Read every value below as a machine-learned estimate of what the stated method would give, not as a calculation or measurement. Some random noise has been added.

If ML-predicted DFT-r2SCAN is used for the Ru_i defect placed at the TiB2-on-Si (111) interface (remark: an idealized interface), the resulting segregation energy (final minus initial energy as the dopant leaves the semiconductor interior for the best interface site) is -2.49 eV.
Using ML-predicted DFT-r2SCAN, we find that the interface segregation energy (referenced to the dopant inside the semiconductor, negative if the best interface site attracts it) for one aluminum atom in an interstitial position at the interface of Si (100) with an overlayer of Ta (remark: an idealized interface) is -2.77 eV.
The predicted dopant segregation energy for a single arsenic atom replacing Ge at the interface between V3Ge and Ge (110) (remark: an idealized interface), using ML-predicted DFT-r2SCAN, is -1.76 eV.
Density functional theory with ML-predicted DFT-r2SCAN puts the interface segregation energy (referenced to the dopant inside the semiconductor, negative if the best interface site attracts it) for one zinc atom in an interstitial position located at the Ge (110)/V3Si boundary (remark: an idealized interface) at -2.59 eV.
In the case of the TiC/Si (111) interface with an interstitial chromium atom (remark: an idealized interface), the segregation energy (dopant energy at the best interface site minus that inside the semiconductor) from ML-predicted DFT-r2SCAN is -2.09 eV.
